Rough figures, taken from calculations and perturbed at random

| compound | system | functional | (−/0) charge transition level above the VBM [eV] |
|---|---|---|---|
| zinc-blende GaAs | complex of antisite Ga on the As sublattice and Si replacing As | approximate HSE | 0.01 |